Estimated by a model fitted to DFT

formula & symmetry & system & method & remark & result \\
\hline
4H-SiC & P63mc & Cl_C-Ni_i pair & ML-HSE06 & shallow levels aren't counted & transition level below conduction band (0/-1) 0.36 eV \\
beta-Si3N4 & P63/m & P occupying one Si site in the first coordination shell of substitutional Hf on the Si site & surrogate HSE06 & shallow levels aren't counted & transition level for -1/-2 relative to the VBM 4.86 eV \\
TiSi2 & Fddd & Y migration by the vacancy mechanism, C54, on Ti's site, paired with a vacancy of Ti & ML-estimated r2SCAN & - & migration barrier 3.95 eV \\
diamond & - & Al on C's site next to In on C's site & ML-estimated HSE06 & - & binding energy (attraction positive) for Al_C(-1) + In_C(0) → Al_C–In_C(-1) 0.98 eV \\
monoclinic HfO2 & - & Al in place of one Hf atom next to substitutional Fe on the Hf sublattice & ML-HSE06 & - & binding energy for all-neutral constituents 0.67 eV \\
AlAs & - & interstitial P atoms in the -1 charge state, zinc-blende & surrogate HSE06 & - & activation energy for migration 0.94 eV \\
monoclinic ZrO2 & P21/c & 1NN complex of the Ba-on-Zr substitution with an extra C atom between lattice sites & ML-HSE06 & - & fixed-charge binding energy (q = -1) 1 eV \\
HfZrO4 & Pc & Be_Hf-Si_Zr complex, an ordered alloy & surrogate HSE06 & shallow levels aren't counted & -2/-4 level, VBM-referenced 5.34 eV \\
Ge & - & P on interstitial sites with charge +1, diamond-cubic & ML-r2SCAN & - & activation energy for migration 0.41 eV \\
Ga2O3 & - & Mn(i) in the 0 charge state, β-phase & ML-predicted r2SCAN & - & migration enthalpy 0.07 eV \\
α-Al2O3 & - & complex of a Br_O substitution and Fe substituting for Al & estimated HSE06 & - & stabilization energy of the pair in Br_O(+1) + Fe_Al(+2) → Br_O–Fe_Al(+3) -0.44 eV \\
h-BN & - & nearest-neighbor pair of a Fe_B substitution and substitutional Be on the B sublattice & surrogate HSE06 & - & binding energy with pair and constituents neutral 1.44 eV \\